We used a machine-learned model to estimate what the named method would give for every value below; these are not calculations or measurements. Some random noise has been added.

For the binding energy for neutral pair from neutral constituents (positive means attraction) of the Al-Au pair (Al_Ge–Au_i) in α-quartz germanium dioxide, ML-predicted HSE06 yields about 2.3 eV.
The table lists the ML-predicted HSE06 Eb (energy released on pairing) for neutral pair from neutral constituents for Hf on Sn's site next to La on Sn's site in alpha-SnO (P4/nmm) as -0.1 eV.
ML-predicted HSE06 | the Au-N pair (Au(i)–N(O)) in rhombohedral perovskite LaAlO3 | binding energy Eb (positive = bound) for neutral defects | 1.60 eV
Question: For interstitial zinc complexed with interstitial nitrogen in anatase titanium(IV) oxide, what is the binding energy of the complex (isolated defects minus complex) for neutral pair from neutral constituents in ML-predicted HSE06? Answer: about 3.3 eV.
Result for the (S<sub>i</sub>–Al<sub>B</sub>) defect complex in c-boron nitride, ML-predicted HSE06 level, binding energy (energy released on pairing) for neutral pair from neutral constituents: 2.0 eV.
Q: What is the ML-predicted HSE06 binding energy Eb (neutral defects, isolated defects minus complex) for a complex of a native aluminum interstitial and a nitrogen-for-oxygen substitution in θ-alumina (C2/m)? A: about 5.97 eV.
The ML-predicted HSE06 prediction for the E_bind (neutral pair from neutral constituents, isolated defects minus complex) of V_O–Ba_Al in rhombohedral AlLaO₃ (R3̄c, No. 167) is 6.34 eV.
In the case of a pair made of a Mn-for-Mg substitution and an Ag-for-Mg substitution in MgO, the binding energy for neutral defects (energy cost of separating the pair) from ML-predicted HSE06 is about 4.9 eV.
For the pair dissociation energy (energy needed to split the neutral pair into isolated neutral defects) for monolayer WS$_2$ with a vacancy on the S sublattice sitting right next to indium on the W sublattice, the ML-predicted HSE06 value is 1.4 eV.
System: a F-for-O substitution neighboring an interstitial Zr atom in cubic Y₂O₃ (#206); functional: ML-predicted HSE06; pairing energy (neutral pair from neutral constituents, energy released on pairing): -0.2 eV.
If you need the neutral-pair binding energy for the Mo vacancy immediately neighbouring gallium on the Mo sublattice in monolayer MoS$_2$, ML-predicted HSE06 gives 0.8 eV.
ML-predicted HSE06 | a vacancy of O next to interstitial Mo in HfSiO4 (I41/amd) | Eb for neutral defects (positive means attraction) | 3.12 eV
What does ML-predicted HSE06 give for the E_b (positive if bound) for neutral pair from neutral constituents of S on O's site next to interstitial Ag in hexagonal La2O3 (P-3m1)? 0.4 eV.
The E_bind for neutral defects (> 0 is attractive) that ML-predicted HSE06 assigns to a vacancy of As next to interstitial Pd in CuAu-I ordered InGaAs2 (P-4m2, an ordered alloy) is 2.1 eV.
Note on the Ag_B-Ta_i complex in BN (F-43m): complex binding energy for neutral defects (energy cost of separating the pair) with ML-predicted HSE06 is about 5.32 eV.
